Sr0.5Pb0.5Zr0.25Ge0.75O3/lead titanate heterojunction on KTaO3(001)
functional: an ML model of a dielectric-dependent hybrid + SOC
remark: this method failed a lab check
conduction band offset Ec(second layer) − Ec(first layer): -0.83 eV

β-Ga2O3/β-Al0.5In0.5GaO3 heterojunction on β-Ga2O3(−201)
functional: an ML model of a dielectric-dependent hybrid + SOC
remark: this method failed a lab check
conduction band offset Ec(second layer) − Ec(first layer): 0.11 eV